Estimates, from a fitted model

Columns: ML-estimated thermal expansion coefficient [10⁻⁶/K]; ML-estimated polycrystalline shear modulus [GPa]; ML-estimated Debye temperature [kelvin]
GaO4P0.5V0.5 is 6.7 31 414
Gd3BiO6 is 10.8 51 326
Pt0.9Rh0.1 is 9.1 70 243
ZnBr2O6 is 35.4 15 244
BaCsBr3 is 38.5 9 142
Al0.1Fe1.9O0.91 is 13.0 53 409
CeC is 9.1 40 286
NdSi5Co9 is 10.7 90 490
Y2.94In0.06GaO6 is 10.2 66 485
Ca2O is 22.6 17 337
Cr2Te0.6S0.4O6 is 6.2 90 578
Fe2BeO4 is 8.3 80 658
Cr0.9Nb0.1 is 7.4 110 558
Gd0.1Sc0.9Al3 is 15.2 67 552
Au2Ta is 9.9 68 240
Ni3N2 is 12.2 80 458